Properties predicted by machine learning for materials that may not exist (not calculations):

Calculations on Nd2GdGa3O9 in Pnma, #62 (at a temperature of 300 K) with ML-r2SCAN yield a CV of 2.83 MJ/(m³ K).
With ML-r²SCAN+U, we obtain for NaMn3O8 in C2/m, #12 (at a temperature of 300 K) a CV of 2.52 MJ/(m³ K).